Formula	Space group	Case	Method	Remark	Result
CsRbBe2As2	No. 8	neutral vacancy on the rubidium sublattice (V_Rb), in the rubidium-rich limit	ML-r2SCAN+rVV10	-	E_form 2.0 eV
FeCo3Ga4	No. 123	-	ML-r2SCAN	-	ΔE_f -0.1 eV atom⁻¹
cubic RbF(100)/tetragonal InGaSb2(100) [zincblende (110)] junction, coincidence cell 2	-	-	ML-r2SCAN+rVV10	this method failed a lab check	work of separation 0.2 J/m^2
AgTa(PO4)2	No. 12	-	ML-r2SCAN	-	static k value 11
Zn2SiO4	Pnma	Sb on Si's site	ML-r2SCAN with HSE06 band edges	further charges may be stable	(1+/0) CTL above the VBM 3.4 eV
double-layer PdBr2	-	-	ML-r2SCAN+rVV10	this method failed a lab check	work of separation 0.26 J/m^2
Nb3Sn7Pd27Rh	C2/m	(100) surface	ML-r2SCAN	-	E_surf 1.4 J/m^2
KRbCr4Co2O16	No. 2	-	ML-r2SCAN+U and HSE06	-	ε_∞ 3.7
BaTm2V2O9	No. 63	-	ML-r2SCAN	-	m_e* 3 m0
MgCdO2	No. 8	aluminum substituting for cadmium (Al_Cd)	ML-r2SCAN with HSE06 band edges	further charges may be stable	(0/1−) CTL above the VBM 3.0 eV
In3Sc gate on a-ZrO2	-	-	ML-r2SCAN	a learned potential made the glass; this method failed a lab check	effective gate work function φ_m,eff 3.7 eV
rhombohedral Th3N4(0001)/hexagonal AgCoO2(0001) junction	-	-	ML-r2SCAN+rVV10	this method failed a lab check	work of separation 1.6 J/m^2
amorphous SiO2/HfO2 with a mixed-oxide dipole layer (75% Y, 25% Ho)	-	-	ML-r2SCAN	a learned potential made the glass; this method failed a lab check; the HfO2 is largely crystalline	shift in threshold voltage -0.38 V
BaYAgBiSb3S9	No. 2	Ag_S–S_Ag double antisite, charge: 0	ML-r2SCAN+rVV10	-	formation energy of a close antisite pair 1.9 eV
HfTiPd2	I4/mmm	(110) surface	ML-RPBE	-	chlorine adsorption energy calculated with the RPBE functional -2.2 eV
BaAg2Nb2O7	No. 2	-	ML-r2SCAN	-	estimated bandgap energy 1.9 eV
NbTeCl	No. 12	-	ML-r2SCAN+D4	-	bulk modulus B_0 30 GPa
Nb3Te–AlN(10-10) interface	-	-	ML-r2SCAN with HSE06 band edges	this method failed a lab check	barrier height Φ_Bn 2.5 eV
skutterudite PrRu4Sb12	-	-	ML-r2SCAN	-	plasma frequency ω_p 1.7 eV
interface of BaTiO3 with Y0.5Bi0.5Al0.25Lu0.75O3, (001) orientation, at the in-plane lattice constant of Y0.5Bi0.5GaO3	-	-	an ML model of a dielectric-dependent hybrid+SOC	this method failed a lab check	conduction band lineup (second layer measured from the first layer) 1.9 eV
RuAsS	No. 14	neutral vacancy on the arsenic sublattice (V_As), in the arsenic-rich limit	ML-r2SCAN+rVV10	-	E_form 3.6 eV
NiAs-type RhTe(10-10)/cubic YZn(110) junction	-	-	ML-r2SCAN+rVV10	this method failed a lab check	work of separation 2.4 J/m^2
Sc2Pd3Zn2	No. 148	-	ML-r2SCAN	-	plasma frequency ω_p 3.6 eV
6H-A Ba3NiSb2O9	-	-	ML-DD-r2SCANH with spin-orbit coupling	-	estimated bandgap energy 5.2 eV
copper(II) tantalate (100)	No. 2	-	ML-r2SCAN+rVV10	-	VBM depth below vacuum 7.3 eV
InP/Al0.75Ga0.25As on In0.375Al0.625As(001)	-	-	ML-HSE06+SOC	this method failed a lab check	conduction band lineup (second layer measured from the first layer) 0.4 eV
Hf2C	Pmn21	(001) surface	ML-r2SCAN	-	adsorption energy of H2O calculated with the r²SCAN functional -1.4 eV
Ba4Mo2IrO12	P63mc	-	ML-r2SCAN+U	-	shear modulus G 42 GPa
ZnGeP2	I-42d	Ge on Zn's site	ML-HSE06	further charges may be stable	(1+/0) CTL above the VBM 1.4 eV
Ca2Al2In2Ag9	No. 139	-	ML-r2SCAN	-	estimated bandgap energy 0.0 eV
Na4GaAuAs2	No. 5	-	ML-r2SCAN	without LO-TO splitting	highest optical phonon frequency at Γ 252 cm-1
a-Te90Se10 (at.%)	-	-	ML-r2SCAN	a learned potential made the glass	ε_s 37